Approximate values from a learned model.

ML-r2SCAN with HSE06 band edges predicts that the Ti₂Ga₃/InP(100) metal-semiconductor junction (remark: this method failed a lab check) has a Schottky barrier Φn of 0.32 eV.
ML-r2SCAN with HSE06 band edges gives the Cu₂Sb/H-terminated diamond(111) metal-semiconductor junction (remark: this method failed a lab check) a Schottky barrier Φn of 4.90 eV.
ML-r2SCAN with HSE06 band edges gives the TiRu/diamond(100) metal-semiconductor junction (remark: this method failed a lab check) a Schottky barrier Φn of 4.16 eV.
ML-r2SCAN with HSE06 band edges predicts that the Hf₂Si/GaN(0001) metal-semiconductor junction (remark: this method failed a lab check) has a Schottky barrier Φn of 0.49 eV.
ML-r2SCAN with HSE06 band edges gives Zr2Ag on O-terminated diamond(111) (remark: this method failed a lab check) a Schottky barrier Φn of 3.78 eV.
ML-r2SCAN with HSE06 band edges predicts that ScRh3 on Si(110), with segregated Al (remark: this method failed a lab check) has a Schottky barrier Φn of 0.61 eV.
ML-r2SCAN with HSE06 band edges predicts that the Eu/AlGaN₂(0001) metal-semiconductor junction (remark: this method failed a lab check) has a Schottky barrier Φn of 0.67 eV.
ML-r2SCAN with HSE06 band edges gives the InP₃/GaN(0001) metal-semiconductor junction (remark: this method failed a lab check) a Schottky barrier Φn of 0.63 eV.